Estimates, from a fitted model

SrPuO3 has a room-temperature ML-estimated enthalpy of formation of -3.46 eV per atom.